Estimated by a model fitted to DFT

## monoclinic HfO2 (space group P21/c, No. 14), (La_Hf–Ni_i) defect complex
ML-estimated DFT-HSE06 results
association energy ((La_Hf–Ni_i) (q = +2) from La_Hf (q = -1) + Ni_i (q = +3), positive means attraction): 1.02 eV

## monoclinic Ga2O3, (Al_Ga–Sc_Ga) defect complex
estimated DFT-HSE06 results
association energy (Fermi energy at mid-gap, positive means attraction): 0.02 eV